Values estimated by a neural network for possibly hypothetical materials (not calculations):

Formula	Space group	Case	Method	Remark	Result
AlSe9 glass	-	-	ML-r2SCAN+rVV10	a learned potential made the glass	formation energy -0.10 eV/atom
Rb5I3Br2	C2/m	(100) surface, from the bulk band edges	ML-r2SCAN+rVV10	-	ionization energy 5.71 eV
rhombohedral Mg2Ga2Se2S3	R-3m	at T = 300 K	ML-r2SCAN	-	isotopically pure lattice thermal conductivity 9.0 W/(m K)
CsICl2(11-20) [R-3m] with a FeSi(110) [P213] overlayer	-	-	ML-r2SCAN+rVV10 with HSE06 band edges	-	valence offset (film less substrate) 0.80 eV